Machine-learning estimates, not calculations

{"formula": "trigonal Zr5Te6(10-11) on top of full-Heusler Co2MnGe(110)", "xc": "ML-r²SCAN+rVV10", "work of separation [J m-2]": 1.69}
{"formula": "P-Ti3AlC(100) on top of NaCl-type PaAs(100)", "xc": "ML-r²SCAN+rVV10", "work of separation [J m-2]": 3.72}
{"formula": "orthorhombic MoGe2(101) on top of cubic YZn(100)", "xc": "ML-r²SCAN+rVV10", "work of separation [J m-2]": 3.44}
{"formula": "R-3m Ba3V2O8(0001) on P2/c MgWO4(010)", "xc": "ML-r²SCAN+rVV10", "work of separation [J m-2]": 0.55}